## AgGdF4 (I41/amd)
ML-r2SCAN, quasi-harmonic to first order results
direction-averaged linear expansion coefficient αL(300 K) computed with the r2SCAN functional: 17.3 10⁻⁶/K